# Estimates from a network trained on simulations for possibly hypothetical materials

* amorphous Ge10Se85S5: ML-r2SCAN+rVV10 (remark: a learned potential made the glass) formation energy 0.01 eV/atom
* NdGdTl2Te4 (Fdd2): ML-r2SCAN+rVV10 mean lattice thermal conductivity with one isotope of each element at 300 K by the Boltzmann equation in r2SCAN 0.70 W/(m K)
* orthorhombic WSn4Al2Zr (Amm2): ML-DFT-r2SCAN estimated band gap 0.00 eV
* monolayer indium monoselenide/zirconium ditelluride: ML-r2SCAN+rVV10 unrelaxed work of separation 0.26 J/m²
* orthorhombic AlGaAsP (I212121), P-on-Ga antisite (P_Ga): ML-r2SCAN with HSE06 band edges (remark: further charges may be stable) transition level above valence band (0/-1) 1.93 eV
* V3Mo/a-ZrO2 interface: ML-DFT-r2SCAN (remark: a learned potential made the glass) unrelaxed work of separation 3.62 J/m²
* gadolinium disilicide/germanium(001) stack: ML-DFT-r2SCAN interface energy -0.17 J/m²
* VCrB2 (P21/m): ML-DFT-r2SCAN plasma frequency 3.78 eV
* tetragonal Al2BiSe4 (P4/nnc), substitutional Br impurity at the Se site (Br_Se): ML-r2SCAN+rVV10 with HSE06 band edges (remark: further charges may be stable) transition level above valence band (+1/0) 2.23 eV
* trigonal Ge3TeSe2 (P-3m1), (10-12) surface: ML-r2SCAN+rVV10 work function 4.29 eV
* monoclinic SrCuS2O6 (C2/c): ML-DFT-r2SCAN mean electron effective mass 22.8 m_e
* orthorhombic AlZn5Te23Ru8Au (Pbcm): ML-r2SCAN+rVV10 mean electron effective mass 0.88 m_e